Estimates for ideal, clean interfaces

CuAu(001) on a W2B(101) substrate
functional: estimated r2SCAN+rVV10
W_sep: 4.56 J/m²

P63/mmc Tc(10-10) on C2/c BiVO4(11-1)
functional: estimated r2SCAN+rVV10
remark: this method failed a lab check: work of separation
W_sep: 1.54 J/m²

Ti3Al(10-10) on a Pd(110) substrate
functional: estimated r2SCAN+rVV10
W_sep: 5.1 J/m²

FeAl3Si2(110) on a RuAl(110) substrate
functional: estimated r2SCAN+rVV10
W_sep: 3.63 J/m²

NbO(100) on a ZrB2(10-11) substrate
functional: estimated r2SCAN+rVV10
W_sep: 3.92 J/m²

SrMg(110) on a Sn(100) substrate
functional: estimated r2SCAN+rVV10
W_sep: 1.49 J/m²

Ni3N(0001) on a fcc Co(100) substrate
functional: estimated r2SCAN+rVV10
W_sep: 4.28 J/m²

Fm-3m Co2FeGa(100) on P-6m2 WC(10-10)
functional: estimated r2SCAN+rVV10
W_sep: 5.26 J/m²